Machine-learning estimates for possibly hypothetical materials (not simulated directly).

Task: estimate the ML-r2SCAN+rVV10 with HSE06 band edges result for the PtSe2 monolayer/HfTe2 interface (remark: this method failed a lab check).
Answer: n-type barrier height 0.8 eV

Task: estimate the ML-r2SCAN+rVV10 with HSE06 band edges result for monolayer α-In2Se3 (tetrahedral In down) on Ga(010) (remark: this method failed a lab check).
Answer: n-type barrier height 0.3 eV

Task: estimate the ML-r2SCAN+rVV10 with HSE06 band edges result for monolayer SnS on PdTe2 (remark: this method failed a lab check).
Answer: n-type barrier height 1.3 eV

Task: estimate the ML-r2SCAN+rVV10 with HSE06 band edges result for the GaSe monolayer/Ru(10-11) interface (remark: this method failed a lab check).
Answer: n-type barrier height 1.0 eV

Task: estimate the ML-r2SCAN+rVV10 with HSE06 band edges result for the Bi2Te3 monolayer/Ni(100) interface (remark: this method failed a lab check).
Answer: n-type barrier height -0.6 eV

Task: estimate the ML-r2SCAN+rVV10 with HSE06 band edges result for the BiOCl monolayer/AuAl2(111) interface (remark: this method failed a lab check).
Answer: n-type barrier height -0.4 eV

Task: estimate the ML-r2SCAN+rVV10 with HSE06 band edges result for the ZrSe3 monolayer/In(101) interface (remark: this method failed a lab check).
Answer: n-type barrier height 0.4 eV

Q: What does ML-r2SCAN+rVV10 with HSE06 band edges give for the MoSe2 monolayer/Cr(110) interface (remark: this method failed a lab check)?
A: The n-type barrier height is 0.8 eV.

Q: What does ML-r2SCAN+rVV10 with HSE06 band edges give for the SnS2 monolayer/Ag(110) interface (remark: this method failed a lab check)?
A: The n-type barrier height is 0.1 eV.

Q: What does ML-r2SCAN+rVV10 with HSE06 band edges give for monolayer SnS2 on Cu(110) (remark: this method failed a lab check)?
A: The n-type barrier height is 0.6 eV.

Q: What does ML-r2SCAN+rVV10 with HSE06 band edges give for the PbI2 monolayer/PtTe interface (remark: this method failed a lab check)?
A: The n-type barrier height is 0.6 eV.

Q: What does ML-r2SCAN+rVV10 with HSE06 band edges give for the PbI2 monolayer/Nb(100) interface (remark: this method failed a lab check)?
A: The n-type barrier height is 1.1 eV.

Task: estimate the ML-r2SCAN+rVV10 with HSE06 band edges result for the WSe2 monolayer/Re(10-10) interface (remark: this method failed a lab check).
Answer: n-type barrier height 0.7 eV

Task: estimate the ML-r2SCAN+rVV10 with HSE06 band edges result for the α-In2Se3 monolayer (octahedral In down)/Os(0001) interface (remark: this method failed a lab check).
Answer: n-type barrier height -0.2 eV

Q: What does ML-r2SCAN+rVV10 with HSE06 band edges give for monolayer ZrS3 on Tl(0001) (remark: this method failed a lab check)?
A: The n-type barrier height is 0.0 eV.

Task: estimate the ML-r2SCAN+rVV10 with HSE06 band edges result for monolayer Sb2Te3 on CoSi2(111) (remark: this method failed a lab check).
Answer: n-type barrier height 0.0 eV

Q: What does ML-r2SCAN+rVV10 with HSE06 band edges give for the SnO monolayer/Cu(110) interface (remark: this method failed a lab check)?
A: The n-type barrier height is 1.6 eV.

Task: estimate the ML-r2SCAN+rVV10 with HSE06 band edges result for the HfS2 monolayer/TiC(100) interface (remark: this method failed a lab check).
Answer: n-type barrier height 0.3 eV

Q: What does ML-r2SCAN+rVV10 with HSE06 band edges give for the MoSe2 monolayer/NbC(100) interface (remark: this method failed a lab check)?
A: The n-type barrier height is 0.3 eV.

Task: estimate the ML-r2SCAN+rVV10 with HSE06 band edges result for the WSi2N4 monolayer/Re(0001) interface (remark: this method failed a lab check).
Answer: n-type barrier height 0.9 eV

Q: What does ML-r2SCAN+rVV10 with HSE06 band edges give for the BiOI monolayer/CoSi2(111) interface (remark: this method failed a lab check)?
A: The n-type barrier height is 0.1 eV.

Task: estimate the ML-r2SCAN+rVV10 with HSE06 band edges result for monolayer ZrSe2 on 1T-TaSe2 (remark: this method failed a lab check).
Answer: n-type barrier height 0.3 eV

Task: estimate the ML-r2SCAN+rVV10 with HSE06 band edges result for the antimonene monolayer/W(100) interface (remark: this method failed a lab check).
Answer: n-type barrier height 1.1 eV

Task: estimate the ML-r2SCAN+rVV10 with HSE06 band edges result for the PtTe2 monolayer/RhTe2 interface (remark: this method failed a lab check).
Answer: n-type barrier height 0.7 eV

Q: What does ML-r2SCAN+rVV10 with HSE06 band edges give for the ZrNCl monolayer/RhTe2 interface (remark: this method failed a lab check)?
A: The n-type barrier height is 0.5 eV.

Q: What does ML-r2SCAN+rVV10 with HSE06 band edges give for the HfSe2 monolayer/PtTe2 interface (remark: this method failed a lab check)?
A: The n-type barrier height is 0.2 eV.

Q: What does ML-r2SCAN+rVV10 with HSE06 band edges give for the ZrSe2 monolayer/As(0001) interface (remark: this method failed a lab check)?
A: The n-type barrier height is 0.2 eV.

Task: estimate the ML-r2SCAN+rVV10 with HSE06 band edges result for the WSi2N4 monolayer/Cu(111) interface (remark: this method failed a lab check).
Answer: n-type barrier height 1.2 eV

Q: What does ML-r2SCAN+rVV10 with HSE06 band edges give for monolayer PdSe2 on RuO2(110) (remark: this method failed a lab check)?
A: The n-type barrier height is 1.3 eV.

Q: What does ML-r2SCAN+rVV10 with HSE06 band edges give for monolayer WS2 on CuZn(110) (remark: this method failed a lab check)?
A: The n-type barrier height is 0.6 eV.

Task: estimate the ML-r2SCAN+rVV10 with HSE06 band edges result for the GaTe monolayer/ZrSiTe interface (remark: this method failed a lab check).
Answer: n-type barrier height 1.3 eV

Q: What does ML-r2SCAN+rVV10 with HSE06 band edges give for the SnSe monolayer/Sn(100) interface (remark: this method failed a lab check)?
A: The n-type barrier height is 0.7 eV.